A fitted model's guesses for possibly hypothetical materials

Q: What does ML-r2SCAN meta-GGA give for Cr on a GaAs(001) substrate?
A: The γ$_{int}$ is 1.73 J/m².

Q: What does ML-r²SCAN+D4 give for the (20$\bar{2}$1) surface plane of Sc (scandium) in P6/mmm?
A: The surface energy is 1.39 J/m².

Q: What does ML-r²SCAN, quasi-harmonic to first order give for Na4Sc5Al7Te12S8 in P-31c?
A: The r²SCAN orientation-averaged coefficient of linear thermal expansion at room temperature is 13.3 ppm/°C.

Task: estimate the ML-HSE06 hybrid DFT result for Ba$_{18}$Ge$_{6}$As$_{2}$NF$_{3}$ in P$\bar{1}$.
Answer: predicted electronic band gap 0.53 eV

Q: What does ML-r2SCAN meta-GGA give for a neutral vacant calcium site in Ca$_{3}$LaAg$_{2}$ in Pmc2$_{1}$ (under calcium-rich conditions)?
A: The energy of formation is 1.32 eV.

Task: estimate the ML-RPBE result for a (1 1 4)-oriented La$_{6}$Ga$_{2}$Bi surface in Immm.
Answer: O adsorption energy (RPBE) -3.24 eV

Task: estimate the ML-r²SCAN+rVV10 result for the V–Se exchange defect in Rb$_{2}$VSe$_{5}$ in C2 (charge: 0).
Answer: formation energy of a close antisite pair 3.58 eV

Task: estimate the ML-r2SCAN meta-GGA result for Ti2O2(BO3) in Cmcm.
Answer: E$_{f}$ -3.02 eV per atom

Task: estimate the ML-r²SCAN+rVV10 result for amorphous Hf49Ge34Ta17 oxide (remark: a learned potential made the glass).
Answer: ρ 7.23 g/cc

Task: estimate the ML-r²SCAN+rVV10 result for FeNbS$_{3}$ in P2$_{1}$/m.
Answer: shear modulus 26.7 GPa

Task: estimate the ML-r²SCAN+rVV10 result for a-As$_{0.4}$Ge$_{0.31}$Se$_{0.29}$ (remark: a learned potential made the glass).
Answer: Young's modulus of elasticity 31.7 GPa

Q: What does ML-HSEsol give for Ag$_{2}$BeSiTe$_{4}$ in I$\bar{4}$ (remark: without LO-TO splitting)?
A: The highest phonon wavenumber at q = 0 (without LO–TO splitting) is 457 cm^-1.